Calculated results with some random noise added

Q: What does approximate r2SCAN give for Co atom at an interstitial site in the +2 charge state in SrTiO3 (I4/mcm) (tetragonal, unpaired electrons: 1) (remark: The search reached its limit of time before it had tried every likely hop, so a lower path is likelier than usual; If the spin changes on the way, to 3 unpaired electrons, the barrier in r2SCAN could be as low as 1.56 eV; If the spin changes on the way, to 3 unpaired electrons, the barrier in HSE06 could be as low as 1.48 eV)?
A: The rate-limiting migration barrier (in all three dimensions) is 1.84 eV.

Q: What does approximate r2SCAN give for S migration by the vacancy mechanism in Al2O3 (R-3c) (corundum, on O's site, paired with a vacancy of O, charge 0) (remark: At the highest saddle the closed shell isn't the lowest electronic state)?
A: The migration enthalpy (within the (0 0 1) plane) is 5.2 eV.

Q: What does approximate HSE06 give for mobile interstitial Ca [+2] in Si (diamond-cubic)?
A: The rate-limiting migration barrier (in all three dimensions) is 1.29 eV.

Q: What does approximate r2SCAN give for interstitial Br diffusion in GaN (P63mc) (wurtzite, charge -1)?
A: The migration barrier (in all three dimensions) is 1.08 eV.

Q: What does approximate r2SCAN give for diffusing Hf interstitials in charge state +4 in rhombohedral LaAlO3 (remark: In r2SCAN a form with the displaced host atom further from the guest, or the host further rearranged, lies up to 0.5 eV below the lowest compact form)?
A: The long-range migration barrier (in all three dimensions) is 3.57 eV.

Q: What does approximate r2SCAN give for Mo migration by the interstitial mechanism in LiTaO3 (R3c) (rhombohedral, charge +6) (remark: In r2SCAN the search met a form with two or more host atoms on other elements' sites, 2.7 eV under the path's top; The lowest form's or the saddle's largest moves, in the smaller cell and then in HSE06, add up to over 0.8 Å, so HSE06's value is less sure)?
A: The kinetic barrier to long-range diffusion (within the (0 0 1) plane) is 4.43 eV.

Task: estimate the approximate r2SCAN result for the interstitial In atom [+3] in zinc-blende AlAs.
Answer: activation energy for migration (in all three dimensions) 1.66 eV

Task: estimate the approximate r2SCAN result for interstitial Cl diffusion in BN (F-43m) (zinc-blende, charge -1) (remark: The final single points moved r2SCAN's barrier by +0.13 eV, so it depends on the k-points, or on which electronic state a run finds; At the highest saddle the closed shell isn't the lowest electronic state; If the spin changes on the way, to 2 unpaired electrons, the barrier in r2SCAN in the smaller cell could be as low as 2.69 eV).
Answer: activation energy for migration (in all three dimensions) 2.2 eV

Task: estimate the approximate r2SCAN result for Ag_int in charge state +1 in GeO2 (rutile).
Answer: rate-limiting migration barrier (along [0 0 1]) 0.18 eV